Machine-learning estimates.

monoclinic SrBi2O4 (100) with a trigonal PtSe2 (0001) overlayer by ML-r2SCAN+rVV10 (remark: this method failed a lab check) => ideal work of separation (W_sep) 0.3 J/m²
Pnnm PtGe2(110) on Fd-3m ZnRh2O4(110), fit 2 by ML-r2SCAN+rVV10 (remark: this method failed a lab check) => ideal work of separation (W_sep) 2.4 J/m²